| Formula | Symmetry | Case | Functional | Remark | Result |
|---|---|---|---|---|---|
| C<sub>18</sub>H<sub>28</sub>MnN<sub>6</sub>O<sub>12</sub> | P-1, no. 2 | - | ML-r2SCAN+rVV10 | - | predicted bandgap energy 1.6 eV |
| Si<sub>2</sub>As<sub>2</sub>O<sub>7</sub> | C2, no. 5 | - | ML-r2SCAN+rVV10 | - | bulk modulus B<sub>0</sub> 27 GPa |
| ThFePdAs<sub>2</sub> (thorium iron palladium arsenide) | P4/nmm, no. 129 | - | ML-r²SCAN | - | G 53 GPa |
| Zr<sub>3</sub>Al deposited on a-HfO<sub>2</sub> | - | - | ML-r²SCAN | a learned potential made the glass | unrelaxed work of separation 3.3 J/m^2 |
| LaRu<sub>2</sub>B<sub>2</sub> (lanthanum ruthenium boride) | Fddd, no. 70 | (110) facet | ML-r²SCAN | - | surface energy 1.8 J/m^2 |
| Al(111) coating on LaPO<sub>4</sub>(001) | - | - | ML-r2SCAN+rVV10 | this method failed a lab check | interfacial work of separation 0.6 J/m^2 |
| KSnP (potassium tin phosphide) | R-3m, no. 166 | - | ML-r2SCAN+rVV10 | - | formation enthalpy -0.4 eV/atom |
| interface between a-Nb<sub>0.8</sub>Nd<sub>0.2</sub>O<sub>2.3</sub> and GaN | - | - | ML-r2SCAN with hybrid band edges | a learned potential made the glass; this method failed a lab check; 4f levels left out | conduction-band offset ΔE<sub>c</sub> (Nb<sub>0.8</sub>Nd<sub>0.2</sub>O<sub>2.3</sub> relative to GaN) 1.0 eV |
| Al0.125Ga0.875As0.4375P0.5625/GaAs0.625P0.375 on GaAs(001) | - | - | ML-HSE06+SOC | this method failed a lab check | valence band offset of Al<sub>0.125</sub>Ga<sub>0.875</sub>As<sub>0.4375</sub>P<sub>0.5625</sub> with respect to GaAs<sub>0.625</sub>P<sub>0.375</sub> -0.1 eV |
| amorphous Ag<sub>0.16</sub>Te<sub>0.84</sub> | - | - | ML-r2SCAN+rVV10 | a learned potential made the glass | density ρ 6.4 g/cm³ |
| Ca<sub>4</sub>ZnO<sub>5</sub> (calcium zinc oxide) | I4/m, no. 87 | - | ML-r²SCAN | - | high-frequency relative permittivity 3.8 |
| Mg(0001)–1L-SnS<sub>2</sub> interface | - | - | ML-r2SCAN+rVV10 | - | unrelaxed work of separation W<sub>sep</sub> 7.9 J/m^2 |
| amorphous Ga<sub>0.1</sub>Si<sub>0.07</sub>Se<sub>0.83</sub> | - | - | ML-r2SCAN+D3 | a learned potential made the glass | predicted bandgap without tail states 1.5 eV |
| Gd2YPo2TeH3 | Cm | - | ML-r²SCAN | - | predicted bandgap energy 1.5 eV |
| SrScZr<sub>2</sub>N<sub>4</sub> (strontium scandium zirconium nitride) | Imma, no. 74 | Sr–Zr antisite pair, charge: 0 | ML-r²SCAN | - | formation energy of a close antisite pair 1.0 eV |
| junction between β-(Al<sub>0.625</sub>Ga<sub>0.375</sub>)<sub>2</sub>O<sub>3</sub> and β-Al<sub>0.5</sub>In<sub>0.25</sub>Ga<sub>1.25</sub>O<sub>3</sub>, strained to β-Al<sub>0.75</sub>Ga<sub>1.25</sub>O<sub>3</sub> (010) | - | - | an ML model of a dielectric-dependent hybrid+SOC | this method failed a lab check | conduction band offset of β-Al<sub>0.5</sub>In<sub>0.25</sub>Ga<sub>1.25</sub>O<sub>3</sub> with respect to β-Al<sub>1.25</sub>Ga<sub>0.75</sub>O<sub>3</sub> -1.2 eV |